Estimated by a model fitted to DFT

TmTl (100)/CaMg2As2 (0001) by ML-estimated r2SCAN+rVV10 (remark: this method failed a lab check: work of separation) → work of separation (WoS) 1.45 J/m2